Machine-learning estimates, not calculations

estimated HSE06 run on 4H-SiC, -2 state of the Mo_C–V_C complex finished: kinetic barrier to long-range diffusion = 4.42 eV